1. amorphous Si82Ti11La7 oxynitride with 21% N: ML-HSE (remark: a learned potential made the glass) estimated gap with tail states 3.48 eV